ML estimates for known or invented materials (not simulated directly):

Calculations on the ScNi/SiGe(100) interface with ML-r2SCAN yield a specific interface energy γi of -0.54 J m⁻².
Calculations on amorphous Fe84B10Ta6 with ML-r2SCAN (remark: a learned potential made the glass; the modulus is about 15% above a fully relaxed glass's) yield a Young's modulus (Y) of 155 GPa.
With ML-HSE06, we obtain for P on the Y site (P_Y) in CuMgYP2 (space group P3m1, no. 156) (remark: further charges may be stable) an ε(0/+) − Ev of 0.25 eV.
Calculations on the rutile-type RuO2(110)/hexagonal CdS(10-10) interface with ML-r2SCAN+rVV10 (remark: this method failed a lab check) yield a separation work of 0.84 J m⁻².
Calculations on Pt25Pd3Bi2Cu20 (space group P4/mmm, no. 123) with ML-r2SCAN yield a predicted band gap Eg of 0.00 eV.
Calculations on W3RuV3Ca2Na3O23(2-10) (space group P-1, no. 2) with ML-r2SCAN yield a surface energy σ of 0.44 J m⁻².
Calculations on monolayer ZrS3 on ZrN(100) with ML-r2SCAN+rVV10 yield an unrelaxed interfacial cleavage energy of 2.98 J m⁻².
With ML-GW (G₀W₀@HSE06), we obtain for ZnAg4Si2O7 (space group Cc, no. 9) a predicted band gap Eg of 2.88 eV.
With ML-LDA, we obtain for TaScLaLiO6 (space group Pc, no. 7) a high-frequency dielectric constant of 4.57.
With ML-r2SCAN, we obtain for Mo7N(110) (space group I4/m, no. 87) a surface energy σ of 2.90 J m⁻².
Calculations on bilayer GeBi2Te2S2 with ML-r2SCAN+rVV10 (remark: this method failed a lab check) yield an interfacial work of separation of 0.297 J m⁻².
Calculations on a substitutional As impurity at the S site (As_S) in ordered GeTe0.3Se0.1S1.6 (space group Ama2, no. 40) (at the allowed chemical potentials that minimize its formation energy) with ML-r2SCAN+rVV10 with HSE06 band edges (remark: further charges may be stable) yield an E_form (EF at midgap) of 1.29 eV.
Calculations on the D8m W5Si3(110)/tetragonal SnO(001) interface with ML-r2SCAN+rVV10 (remark: this method failed a lab check) yield a separation work of 1.48 J m⁻².
Calculations on Co13Ti6 (space group R-3, no. 148) with ML-r2SCAN yield a shear modulus G of 71 GPa.
With ML-r2SCAN+rVV10 with HSE06 band edges, we obtain for Pm-3m TbZn(110) on R-3m CaGa2As2(10-14) (remark: this method failed a lab check; 4f levels left out) an electron barrier height of 0.69 eV.
Calculations on the PbZr0.5Sn0.5O3/BiGaO3 heterojunction grown on La0.5Bi0.5GaO3(001) with an ML model of a dielectric-dependent hybrid with spin–orbit coupling (remark: this method failed a lab check) yield a band offset VBM(PbZr0.5Sn0.5O3) − VBM(BiGaO3) of -0.12 eV.